# Values estimated by a neural network for possibly hypothetical materials (not first-principles results)

At the ML-r²SCAN level, MnCu$_2$TeO$_6$ (space group No. 14) shows an electron band mass of 4.5 m_e.